Estimated by a model fitted to DFT

Formula, Method, Remark, Interfacial work of separation [J m-2]
Fddd TiGe2(010) on Pmmn Ag3Sn(100), surrogate r2SCAN+rVV10, -, 1.8
I4₁/amd YSi₂(001) grown on Fd3̄m HfMo₂(100), surrogate r2SCAN+rVV10, -, 4.61
Fm-3m ScN(100) on R-3m TlSbTe2(10-14), surrogate r2SCAN+rVV10, -, 0.6
Fm3̄m Co₂FeAl(100) grown on I4/mcm Fe₂B(101), surrogate r2SCAN+rVV10, -, 3.74
F4̄3m AlP(110) grown on P2₁/c Bi₂O₃(010), surrogate r2SCAN+rVV10, -, 0.8
Im3̄m W(110) grown on Pnma MgB₄(101), surrogate r2SCAN+rVV10, this method failed a lab check: work of separation, 2.85
Cmcm LaRh(010) grown on Pm3̄m NbIr₃(110), surrogate r2SCAN+rVV10, -, 3.81
Pm3̄m TmAu(100) grown on Fm3̄m KBr(100), surrogate r2SCAN+rVV10, this method failed a lab check: work of separation, 0.49
Fd-3m Ge(110) on Pbca PdS2(001), surrogate r2SCAN+rVV10, -, 0.49
Cmcm ZrSi2(010) on I41/amd YSi2(001), surrogate r2SCAN+rVV10, -, 3.03
P3₂21 SiO₂(101̄0) grown on P2₁/c TaON(100), surrogate r2SCAN+rVV10, -, 3.56
P2₁3 PtAl(110) grown on Fm3̄m KH(110), surrogate r2SCAN+rVV10, this method failed a lab check: work of separation, 1.11
R3̄m NaRhO₂(101̄4) grown on Pm3̄m SrTiO₃(100), surrogate r2SCAN+rVV10, -, 1.48
Im-3m Mo(110) on Cmme Pb2OClF(111), surrogate r2SCAN+rVV10, this method failed a lab check: work of separation, 1.56
Pm-3m Ni3Si(110) on I4/mcm Hf2Ge(211), surrogate r2SCAN+rVV10, -, 4.36
I4/mmm In(110) grown on F4̄3m BAs(100), surrogate r2SCAN+rVV10, this method failed a lab check: work of separation, 1.86
I4/m Nb₂₁S₈(100) grown on I4/mmm Mn₂Au(001), surrogate r2SCAN+rVV10, -, 3.09
Pnma Co₂Si(001) grown on R3̄m BaTiF₆(101̄0), surrogate r2SCAN+rVV10, this method failed a lab check: work of separation, 0.41
Cmcm BaPd(111) grown on P6₃/mmc Lu(0001), surrogate r2SCAN+rVV10, -, 2.12
Bi(0001) on TiO2-ended SrTiO3(001) (cubic perovskite structure), surrogate r2SCAN+rVV10, this method failed a lab check: a work of adhesion's change between two substrates, 0.41
Fm3̄m Co₂FeSi(111) grown on I4/mmm Ca₄Bi₂O(001), surrogate r2SCAN+rVV10, this method failed a lab check: work of separation, 1.77
Fm3̄m Ir₂P(111) grown on R3̄m PdCoO₂(011̄2), surrogate r2SCAN+rVV10, -, 2.16
R3̄m Bi₃Se₄(0001) grown on F4̄3m ZnTe(111)A, surrogate r2SCAN+rVV10, this method failed a lab check: work of separation, 0.31
I4₁md NbP(101) grown on Pm3̄m Ti₃InN(111), surrogate r2SCAN+rVV10, -, 3.53
Pm-3m HoHg(110) on I4/mcm Cr5B3(001), surrogate r2SCAN+rVV10, -, 3.47
Pnma SrCaSn(001) grown on P4/mmm Ca₃BN₃(110), surrogate r2SCAN+rVV10, -, 1.2
I4/mmm TiAl3(112) on Im-3m Li(110), surrogate r2SCAN+rVV10, -, 1.69
R3̄m RbLaSe₂(0001) grown on F4̄3m AlP(111)A, surrogate r2SCAN+rVV10, -, 0.21
Fm3̄m Cu(111) grown on R3̄m RbLuS₂(0001), surrogate r2SCAN+rVV10, this method failed a lab check: work of separation, 0.41
P6₃/mmc CuS(0001) grown on P3̄m1 Co₂AlSi₂(0001), surrogate r2SCAN+rVV10, -, 1.88
C2/m Pt₃Si(101̄) grown on P6₃/mmc La(0001), surrogate r2SCAN+rVV10, -, 3.94
P6₃/mmc Dy(0001) grown on F4̄3m BP(111)B, surrogate r2SCAN+rVV10, this method failed a lab check: work of separation, 3.64